Surrogate-model predictions for possibly hypothetical materials (not first-principles results).

According to ML-r²SCAN, the (10-10) surface of Y3CuGeSe7 [P63] has an ionization potential of 5.62 eV.
According to ML-r²SCAN, the (100) surface of Y2Be2SiO7 [P-421m] has an ionization potential of 6.16 eV.
At the ML-r²SCAN level, the (101) CdLu$_2$S$_4$ surface [No. 122] shows an ionization potential of 5.99 eV.
According to ML-r2SCAN+rVV10, the (11-21) CsN$_4$ReZr surface [No. 147] has an ionization potential of 4.75 eV.
At the ML-r²SCAN level, the (100) calcium sulfate surface [No. 141] shows an ionization potential of 7.73 eV.
According to ML-r²SCAN, the (0001) B$_{16}$N$_{16}$O$_6$Sn$_3$ surface [No. 147] has an ionization potential of 6.14 eV.
According to ML-r2SCAN+D4, the (001) surface of Rh2Zr5O13 [P-1] has an ionization potential of 5.53 eV.
At the ML-r²SCAN level, the (100) surface of SnNF [P21/c] shows an ionization potential of 7.07 eV.
According to ML-r²SCAN, the (010) LiO$_4$Rb$_2$V surface [No. 36] has an ionization potential of 4.40 eV.
According to ML-r2SCAN+rVV10, the (11-20) surface of Mg4TeO3 [R3m] has an ionization potential of 4.44 eV.
According to ML-r²SCAN, the (011) surface of Ga2Te5 [Pnnm] has an ionization potential of 5.21 eV.
At the ML-r2SCAN+rVV10 level, the (0001) surface of MgPo [P-3m1] shows an ionization potential of 5.22 eV.
According to ML-r2SCAN+rVV10, the (0001) AlClS surface [No. 164] has an ionization potential of 7.51 eV.
According to ML-r²SCAN, the (105) Ac$_2$BaN$_5$Np surface [No. 71] has an ionization potential of 2.79 eV.
At the ML-r²SCAN level, the (10-14) surface of InFe(BO3)2 [R-3] shows an ionization potential of 6.90 eV.
According to ML-r2SCAN+rVV10, the (001) surface of Cs2WS4 [Pnma] has an ionization potential of 5.17 eV.